Estimated by a model fitted to DFT

* Fd-3m ZnAl2O4(100) on F-43m InP(100): surrogate r2SCAN+rVV10 work of separation 2.28 J/m²
* hexagonal MoSe$_2$(0001) grown on rhombohedral RbTmO$_2$(0001): surrogate r2SCAN+rVV10 work of separation 0.35 J/m²
* tetragonal Ti$_5$Te$_4$(110) grown on orthorhombic AlGaN$_2$(100) [wurtzite (11-20)]: surrogate r2SCAN+rVV10 (remark: this method failed a lab check: work of separation) work of separation 0.97 J/m²
* cubic ScAl$_3$(100) grown on tetragonal LaOF(101): surrogate r2SCAN+rVV10 (remark: this method failed a lab check: work of separation) work of separation 1.01 J/m²
* Cu(111) in contact with Sb$_2$O$_3$(100): surrogate r2SCAN+rVV10 (remark: this method failed a lab check: a work of adhesion's change between two substrates) work of separation 0.49 J/m²
* CuPd(110) in contact with RuSi(110): surrogate r2SCAN+rVV10 (remark: this method has passed no lab check, and failed one on pairs that react) work of separation 3.67 J/m²
* Pm-3m VIr3(100) on P63/mmc LaSeF(10-14): surrogate r2SCAN+rVV10 (remark: this method failed a lab check: work of separation) work of separation 2.13 J/m²
* orthorhombic YGe$_3$(001) grown on orthorhombic IrGe(001): surrogate r2SCAN+rVV10 work of separation 2.19 J/m²
* orthorhombic FeAl$_6$(100) grown on cubic InAs(110): surrogate r2SCAN+rVV10 (remark: this method failed a lab check: work of separation) work of separation 1.4 J/m²
* R-3m Cs2O(10-14) on C2/m BiS2(10-1): surrogate r2SCAN+rVV10 work of separation 0.99 J/m²
* P-421c Pd4S(100) on P42/mnm MnF2(110): surrogate r2SCAN+rVV10 (remark: this method failed a lab check: work of separation) work of separation 0.78 J/m²
* Fm-3m TaN(100) on Cmcm CaAg(111): surrogate r2SCAN+rVV10 work of separation 1.58 J/m²
* P-62m TaN(11-20) on Cmce Ga(111): surrogate r2SCAN+rVV10 work of separation 1.71 J/m²
* tetragonal PbClF(001) grown on loellingite FeAs$_2$(101): surrogate r2SCAN+rVV10 work of separation 0.7 J/m²
* cubic YN(100) grown on cubic SnTe(100): surrogate r2SCAN+rVV10 work of separation 0.68 J/m²
* L12 CuAu$_3$(110) grown on orthorhombic LaScO$_3$(001): surrogate r2SCAN+rVV10 (remark: this method failed a lab check: work of separation) work of separation 1.56 J/m²